Learned estimates of DFT results for real and hypothetical materials (not first-principles results):

KAg2PrI6 (No. 5)
functional: ML-r2SCAN+rVV10
electron effective mass m*: 1.19 m₀

CaTeS<sub>2</sub>O (P2<sub>1</sub>2<sub>1</sub>2<sub>1</sub>)
functional: ML-r2SCAN+rVV10
electron effective mass m*: 0.69 m₀